About these data: all values are estimated by a machine-learned model of the named method and are neither calculated nor measured. Some random noise has been added.

System: one F atom in place of a host Ge atom with Ta substituting for Ge as its nearest neighbour in germanium; functional: ML-estimated HSE06; neutral-pair binding energy: 2.3 eV.
ML-estimated HSE06 predicts the defect-pair binding energy (all species neutral, positive for attraction) for substitutional Br directly beside the Li_i defect in silicon to be 0.9 eV.
Using ML-estimated HSE06, we find that the defect-defect binding energy for a single Sr atom replacing Ge next to vanadium at a site normally held by Ge in SiGe (F-43m) (remark: all defects neutral) is 1.58 eV.
Method: ML-estimated HSE06; property: neutral-pair binding energy; structure: Li on the Ge sublattice directly beside substitutional Ca on the Ge site in Ge; value: 3.18 eV.
The ML-estimated HSE06 number for the pair binding energy (energy of the isolated neutral defects minus that of the neutral pair) of an interstitial N atom with Fe at an interstitial site as its nearest neighbour in silicon is 1.7 eV.
System: the Co_i defect and Sc substituting for Ge on neighbouring sites in SiGe, ordered as zinc blende (the real alloy is random) (remark: all defects neutral); functional: ML-estimated HSE06; pairwise binding energy: 2.3 eV.
For the stepwise interstitial binding energy of interstitial W added to a monovacancy with one In substituted in its first shell in Ge (remark: all defects neutral), ML-estimated HSE06 yields 2.7 eV.
Question: For one Sc atom in place of a host Ge atom next to the Ba_Si substitutional defect in SiGe, ordered as zinc blende (the real alloy is random), what is the binding energy (neutral pair relative to its separate neutral parts, positive if bound) in ML-estimated HSE06? Answer: 2.7 eV.
In this work, the pairwise binding energy for the first-neighbour pair formed by interstitial W and Ga occupying one Ge site in SiGe, ordered as zinc blende (the real alloy is random) (remark: all defects neutral) at the ML-estimated HSE06 level is about 1.4 eV.
What does ML-estimated HSE06 give for the trapping energy (energy released when the neutral cluster binds one more neutral interstitial) of a cluster of three Bi substituted next to a vacancy in silicon after capturing the Hf_i defect? 1.4 eV.
